formula  space group  system  functional  ionisation energy [eV]
warwickite-type MgScBO4(102) slab  -  from the bulk band edges  ML-r²SCAN  7.05
Y2Co2Se5(100) slab  Imm2, orthorhombic  from the bulk band edges  ML-HSE06  5.75
Ga24Te3WO48(213) slab  I4_122, tetragonal  from the bulk band edges  ML-r²SCAN  7.59
BaPdMoS6(11-20) slab  P312, trigonal  from the bulk band edges  ML-HSE06  6.15
Sr2Ti6O11N2(11-2) slab  C2/m, monoclinic  from the bulk band edges  ML-HSE06  6.53
Cd2OS  Pna21  (210) surface, from the bulk band edges  ML-HSE06  6.65
Bi3ScTa12O36  Cm  (40-1) surface, from the bulk band edges  ML-HSE06  8.28
Ba2CO2Se2(001) slab  C2/m, monoclinic  from the bulk band edges  ML-r²SCAN  5.05